Machine-learning estimates for possibly hypothetical materials (not first-principles results).

With ML-DFT-HSE06, we obtain for Al_{Sn} in BaSn2O5 (#15) (remark: further charges may be stable) a charge-state transition level (-/0) referenced to the VBM of 1.18 eV.
With ML-r2SCAN+rVV10, we obtain for ReCu2PO4 (#31) a predicted VBM–CBM gap of 0.37 eV.
With ML-DFT-r2SCAN, we obtain for SrAlTaO5 (#14) a static relative permittivity of 17.9.
Calculations on Mo2PH (11-20) (#166) with ML-DFT-r2SCAN yield a work function of 4.23 eV.
With ML-r2SCAN+rVV10, we obtain for amorphous Sn44Zn31Sc18Al7 oxide (remark: a learned potential made the glass) a per-atom formation energy of -2.16 eV/atom.
Calculations on 2L-MnBi2Te4 with ML-r2SCAN+rVV10 (remark: this method failed a lab check) yield a separation work of 0.301 J/m².
Calculations on Mn4Ta6N12S (R3) (at 300 K) with ML-DFT-r2SCAN yield a κL (isotopically pure) of 7.1 W/m-K.
Calculations on 2L-Zn(OH)2 with ML-r2SCAN+rVV10 (remark: this method failed a lab check) yield a separation work of 0.530 J/m².
With ML-r2SCAN+rVV10, we obtain for 2L-VSeTe3 (remark: this method failed a lab check) a separation work of 0.330 J/m².
With ML-DFT-r2SCAN, we obtain for a-Ge–Si–Sb–Se (38 at.% Ge, 20 at.% Si, 7 at.% Sb and 35 at.% Se) (remark: a learned potential made the glass) an ε(0) of 16.2.
Calculations on a-AlHfTaOx (Al:Hf:Ta = 58:26:16) with ML-r2SCAN+rVV10 (remark: a learned potential made the glass) yield a Young modulus of 145 GPa.
Calculations on K4Ba3Zn2Fe2F20 (#123) with ML-r2SCAN+U yield a predicted VBM–CBM gap of 3.11 eV.
Calculations on YSbSe (001) (#129) with ML-DFT-r2SCAN yield a surface energy per unit area of 0.44 J/m².
Calculations on NiAgZn (#65) with ML-DFT-r2SCAN yield a compression modulus of 134 GPa.
With ML-DFT-r2SCAN, we obtain for K2ZnGeSe4 (#121) a hole effective mass of 1.12 mₑ.
Calculations on ScSb(100) on top of KCuO2(010) with ML-r2SCAN+rVV10 (remark: this method failed a lab check) yield an interface separation energy of 0.18 J/m².
Calculations on SrCaGe(001) with a cubic HfO2(111) overlayer with ML-r2SCAN+rVV10 with HSE06 band edges yield a barrier height for holes going from HfO2 to SrCaGe of -4.50 eV.
Calculations on Ga7Ge2 (#139) with ML-DFT-r2SCAN yield a formation enthalpy of 0.20 eV/atom.
With ML-r2SCAN+rVV10, we obtain for Ta2SiS10 (I41/a) a hole effective mass of 5.0 mₑ.
Calculations on Cu2GeO3 (#9) with ML-DFT-r2SCAN yield a formation enthalpy of -1.01 eV/atom.
Calculations on amorphous S97Al3 oxynitride with 34% N with ML-DFT-HSE06 (remark: a learned potential made the glass) yield a predicted band gap including tail states of 3.99 eV.
Calculations on RbCoIrCl6 (#5) with ML-r2SCAN+U+rVV10 yield a hole effective mass of 6.8 mₑ.
With ML-r2SCANh, we obtain for Cs2NaInF6 (#225) a predicted VBM–CBM gap of 7.49 eV.
Calculations on AgVAu4Al2 (#166) with ML-DFT-r2SCAN yield a predicted VBM–CBM gap of 0.00 eV.